Estimates, from a fitted model

For each compound: ML-estimated band gap [electron volts]; ML-estimated highest optical phonon frequency [cm-1]; ML-estimated bulk modulus [gigapascals]; ML-estimated Debye temperature [K]; ML-estimated ΔH_f [eV/atom]
Hg4InAs4.6Br1.4 = 1.21 260 34.6 153 -0.20
CsHg4In5S12 = 2.09 360 37.4 178 -0.63
K3GaAs2 = 1.12 270 20.4 195 -0.58
Ba8Y12Al10O41 = 5.61 760 141 504 -3.6
BCuTe2 = 2.10 540 73 280 -0.02
Ca1.9Mn0.1As2O7 = 4.12 940 96 450 -2.3
Cs2GaCl5 = 5.46 360 11.8 139 -1.9
SrMg1.4Be0.6N2 = 2.85 820 94 525 -1.0
BiSe0.05S0.95Cl = 1.85 310 30.6 165 -0.70
DyAgS2 = 2.45 290 63 224 -1.5
tetragonal SrLi2GeSe4 [I-42m] = 2.55 380 36.1 235 -1.3
Cu0.8272Ni0.0528Ag0.1InTe2 = 0.95 190 41.7 189 -0.31
Bi1.97Sb0.03Te3 = 0.17 140 34.2 161 -0.16
CsY6CI12 = 0.61 350 20.1 140 -1.5
Sc3Y(SeO)3 = 1.77 540 94 343 -3.0
hexagonal In0.24Ga0.76NO0.052 [P6_3mc] = 2.52 730 172 537 -0.59
Sc0.75Fe0.25F3 = 4.97 630 74 460 -3.8
W0.94Mo0.06S2 = 2.08 460 57 259 -0.9
In8S2.2Te12.8 = 1.08 280 24.6 163 -0.37
Y8Sb1.8Sm0.2S15 = 2.00 360 66 303 -1.9
Ga0.1In0.9N = 1.12 630 135 400 -0.14
Ag2SrSiSe4 = 1.60 400 44.6 183 -0.9
AgMgP = 0.84 300 76 324 -0.42
CsLu7Te0.55Se10.45 = 1.62 220 46.6 192 -2.0